Estimated by a model fitted to DFT

formula, space group, case, method, result
monoclinic ZrO2, P21/c, Ca_Zr-S_O pair, ML-HSE06, binding energy (positive if they attract) (Ca_Zr(-2) + S_O(+4) → Ca_Zr–S_O(+2)) 2.45 eV
wurtzite AlN, P63mc, 1NN complex of a single O interstitial with one C atom in an interstitial position, ML-estimated HSE06, fixed-charge binding energy for C_i(0) + O_i(0) → C_i–O_i(0) 2.48 eV
m-HfO2, -, F_i-Li_i pair, ML-predicted HSE06, binding energy for E_F pinned at the conduction band's bottom 0.16 eV
zinc-blende SiGe, F-43m, "As on the Si site next to vanadium on the Ge site, chemically ordered alloy", estimated HSE06, association energy (positive means attraction) for As_Si[+] + vanadium_Ge[+] → (As_Si–vanadium_Ge)[2+] -0.04 eV
hexagonal La2O3, P-3m1, N_O-Re_La pair, surrogate HSE06, defect-pair binding energy for N_O(-1) + Re_La(-2) → N_O–Re_La(-3) 0.44 eV
zinc-blende GaAs, -, Al on the Ga sublattice with substitutional Si on the Ga site as its nearest neighbour, estimated HSE06, binding energy for Al_Ga(0) + Si_Ga(+1) → Al_Ga–Si_Ga(+1) -0.02 eV
α-SnO, -, complex of germanium at a tin site and phosphorus on the tin site, ML-predicted HSE06, charge-conserving binding energy for Ge_Sn(0) + P_Sn(-1) → Ge_Sn–P_Sn(-1) 0.07 eV
"crystalline InGaZnO4, with Ga and Zn ordered in rows", -, complex of Be at a site normally held by Zn and substitutional Li on the Zn site at nearest-neighbour separation, ML-estimated HSE06, reaction energy gain for Be_Zn(0) + Li_Zn(-1) → Be_Zn–Li_Zn(-1) 0.05 eV
bixbyite In2O3, -, nearest-neighbor pair of Mg substituting for In and substitutional Be on the In sublattice, ML-HSE06, pair binding energy for a Fermi level at mid-gap 0.24 eV
wurtzite BeO, -, Ti_Be substitutional defect next to Ca substituting for Be, ML-HSE06, "energy lowering upon pairing, Ca_Be(0) + Ti_Be(-2) → Ca_Be–Ti_Be(-2) 0.84 eV"
diamond cubic Si, Fd-3m, "extra, interstitial Cu atom paired with an extra, interstitial Na atom", estimated HSE06, fixed-charge binding energy for Cu_i(+1) + Na_i(+1) → Cu_i–Na_i(+2) -0.23 eV
CaF2, Fm-3m, nearest-neighbor pair of phosphorus on the fluorine site and substitutional gallium on the calcium sublattice, estimated HSE06, binding energy associated with Ga_Ca(+1) + P_F(-1) → Ga_Ca–P_F(0) 2.52 eV
molybdenite (MoS2), P63/mmc, single La atom replacing Mo directly beside interstitial Cu, ML-predicted HSE06, binding energy for La_Mo(-1) + Cu_i(+1) → La_Mo–Cu_i(0) 0.6 eV
orthorhombic Si2N2O, -, F on N's site next to Mg on Si's site, ML-HSE06, complex binding energy with E_F at mid-gap 3.29 eV
α-quartz SiO2, -, complex of beryllium on the silicon site and a sodium interstitial, ML-estimated HSE06, binding energy with the Fermi level at the conduction band's bottom 0.87 eV
zinc-blende CdTe, F-43m, Ag occupying one Cd site directly beside one Te atom in an interstitial position, ML-HSE06, binding energy associated with Ag_Cd(-1) + Te_i(+2) → Ag_Cd–Te_i(+1) 0.86 eV